A fitted model's guesses

VFeReRh in P3m1; ML-r²SCAN; bulk modulus 245 GPa
ZnSe0.0625Te0.9375/ZnTe heterostructure (substrate: AlSb(001)); ML-HSE06+SOC (remark: this method failed a lab check); electron barrier from the first layer into the second 0.10 eV
crystalline IrMo on amorphous ZrO2; ML-r²SCAN (remark: a learned potential made the glass; this method failed a lab check); effective work function 4.37 eV
titanium-zirconium-cobalt amorphous alloy (76 at.% Ti, 12 at.% Zr and 12 at.% Co); ML-r²SCAN (remark: a learned potential made the glass); formation energy 0.03 eV/atom
Hg0.6875Zn0.25Cd0.0625Te/Cd0.125Mg0.875Te heterostructure (substrate: CdTe(001)); ML-HSE06+SOC (remark: this method failed a lab check); electron barrier from the first layer into the second 1.56 eV
Mg3ScSiNi8Ge3 in P63/mmc; ML-r²SCAN; estimated band gap 0.00 eV
Au2F5 in P-1; ML-r²SCAN; estimated band gap 0.56 eV
CoNiZnGa in Imm2; ML-r²SCAN; plasma frequency 4.59 eV
interface between PdPb2 and Ge(111); ML-r²SCAN with HSE06 band edges (remark: this method failed a lab check); electron barrier 0.66 eV
CoPb on amorphous HfO2; ML-r²SCAN (remark: a learned potential made the glass; this method failed a lab check); effective work function 4.21 eV
Y3Zr3Rh9Si2 in P-62m; ML-r²SCAN; shear modulus 69 GPa
LiFeAl2 in Cmcm, (221) surface; ML-r²SCAN; work function 3.79 eV
Ba3La2YVO10 in P2/c, holmium dopant on an yttrium site, in the growth environment that most promotes this defect; ML-r²SCAN with HSE06 band edges (remark: further charges may be stable); formation energy with Fermi level in mid gap -0.09 eV
amorphous germanium-sulfur (51 at.% Ge and 49 at.% S); ML-r²SCAN+D3 (remark: a learned potential made the glass); estimated gap without tail states 1.67 eV
BaCaGa10Ni2(11-20) surface in P3; an ML model of the study of adsorption in HSE06 (starting from r²SCAN's structures); adsorption energy of S by HSE06 -1.62 eV
amorphous germanium-silicon-selenium (52 at.% Ge, 11 at.% Si and 37 at.% Se); ML-r²SCAN with HSE06's shift (remark: a learned potential made the glass; this method failed a lab check); estimated Tauc gap 0.73 eV
TiP in P-6m2, (10-10) surface; an ML model of the study of adsorption in HSE06+D4 (starting from r²SCAN+rVV10's structures); adsorption energy of S by HSE06+D4 -1.81 eV
C6H6N10O10 in P21/c; ML-r²SCAN; electronic permittivity by r2SCAN 2.80
amorphous germanium-silicon-selenium (24 at.% Ge, 41 at.% Si and 35 at.% Se); ML-r²SCAN+rVV10 (remark: a learned potential made the glass); density 3.79 g/cm³
Mn3RhSi(1 1 1) surface in P213; ML-GGA-PBEsol; work function 4.24 eV
Sc4Y3Te in Cmmm; ML-PBEsol+SOC; phonon-limited resistivity at 300 K 114 μΩ cm
amorphous Hf25S75; ML-r²SCAN+rVV10 (remark: a learned potential made the glass); Young's modulus 37.8 GPa
Ba5Ru2O9Cl2 in P63/mmc; ML-r²SCAN; hole mass 14.5 m_e
SiC(110) (F-43m)/ZrSe3(001) stack; ML-r²SCAN+rVV10 (remark: this method failed a lab check); work of separation 0.57 J/m²